Surrogate-model predictions

ML-HSE06 predicts that Si on the Hf sublattice immediately neighbouring one Hf atom in an interstitial position in monoclinic HfO2 has an energy lowering upon pairing, Si_Hf(-1) + Hf_i(+1) → Si_Hf–Hf_i(0) of 2.86 eV.
estimated HSE06 predicts that the nearest-neighbour configuration of Be on the C sublattice and substitutional B on the Si site in 4H-SiC in P63mc (remark: shallow levels aren't counted) has a transition level above valence band (+1/0) of 0.58 eV.
ML-estimated HSE06 predicts that Be on Ga's site next to interstitial N in wurtzite GaN (remark: shallow levels aren't counted) has a transition level above valence band (0/-1) of 2.65 eV.
surrogate r2SCAN predicts that vacancy-assisted I on As sites (with V_As) in the -2 charge state in GaAs in F-43m (zinc-blende) has a migration energy of 2.96 eV.
surrogate hybrid DFT (HSE06) gives a vanadium interstitial paired with the N vacancy in wurtzite AlN in P6₃mc (remark: shallow levels aren't counted) a (+/0) thermodynamic transition level above the valence band edge of 3.77 eV.
ML-predicted HSE06 predicts that Al occupying one Zr site with the In-on-Zr substitution as its nearest neighbour in monoclinic ZrO2 has a neutral-state association energy of 1.53 eV.
surrogate HSE06 predicts that the nearest-neighbour configuration of a single Sb atom replacing Al and Nb substituting for Al in alpha-Al2O3 in R-3c (remark: shallow levels aren't counted) has a +4/+3 charge-state transition energy above the VBM of 2.83 eV.
ML-predicted HSE06 predicts that a Cl atom at an interstitial site beside substitutional Pd on the Si sublattice in silicon has a binding energy for all-neutral constituents of 1.47 eV.